Approximate values from a learned model for real and hypothetical materials.

Within ML-r²SCAN and r²SCAN+rVV10, Na2Cr4SnGe2O19 (C2/m) is found to have an εs of 8.8.
CuAuI2 (C2/c) was studied in ML-HSEsol, where its εs equals 6.43.
Within ML-r²SCAN+rVV10, 2L-ZrTe2 (remark: this method failed a lab check) is found to have a work of adhesion (Wad) of 0.323 J/m2.
Pd3 Sc2 Si1 (R3m) was studied in ML-r²SCAN, where its estimated band gap Eg equals 0.00 eV.
Within ML-r²SCAN+rVV10, Pnma YScO3 (100) on top of P4_2/m PdS (101), coincidence cell 2 (remark: this method failed a lab check) is found to have an ideal work of separation (W_sep) of 1.12 J/m2.
Within ML-r²SCAN+rVV10, Ge3 O5 Te1 (Pnma) (remark: without LO-TO splitting) is found to have a highest phonon wavenumber at q = 0 (without LO–TO splitting) of 871 cm⁻¹.
Ba diffusion via vacancies in Al1 Ba1 O4 Y1 (Pnma) (ion charge: 2, path: the easiest) was studied in ML-HSE06 on a learned potential's paths, where its migration energy ΔEm equals 1.68 eV.
Within ML-r²SCAN, Ag1 Zn1 (Pm-3m) is found to have a resistivity ρ at 300 K of 5.4 uOhm cm.
Within ML-r²SCAN+rVV10 with HSE06 band edges, Ru (0001) on Ta3N5 (011) (pseudobrookite type) is found to have a Schottky barrier height for electrons of 0.35 eV.
Within ML-r²SCAN, a neutral Zr monovacancy (V_Zr) in Ag1 Ir2 Zr2 (P4/mbm) (Zr-rich regime) is found to have an E_form of 3.88 eV.
a (110)-oriented Ge2 Hf1 surface (Cmmm) was studied in ML-r²SCAN, where its electron work function equals 4.44 eV.
melt-quenched amorphous Al0.65Pb0.3Sc0.05Ox was studied in ML-r²SCAN (remark: a learned potential made the glass), where its static k value equals 12.5.
Be2 Bi2 Cl16 Tl2 V1 (P2_1) was studied in ML-r²SCAN+rVV10, where its effective mass of electrons equals 12.6 m_e.
Within ML-r²SCAN, PdRuMoO6 (P-1) is found to have an estimated band gap Eg of 0.04 eV.
Within ML-r²SCAN, HgSb2S (R3m) is found to have an incompressibility of 21.2 GPa.
B6 Bi2 O15 P4 S4 (C2) was studied in ML-r²SCAN+rVV10, where its mh equals 1.92 m_e.